Output of a DFT surrogate (not calculations).

At the ML model of a learned potential level, glassy Si–Mg–Ta–Ti–O (18.2 at.% Si, 11.7 at.% Mg, 4.7 at.% Ta, 1.8 at.% Ti and 63.6 at.% O) shows a volumetric mass density of 3.34 g/cm3.